formula; space group; method; Im ε_inter at ħω = 0.5 eV
NbSc2Pd; P4/mmm; ML-r2SCAN; 67
GaHoMn2Si; I-4m2; ML-r2SCAN; 42.4
Pt5Y2Zn5; Pmmm; ML-r2SCAN; 86
BaPt5Ga3; Cmcm; ML-r2SCAN; 69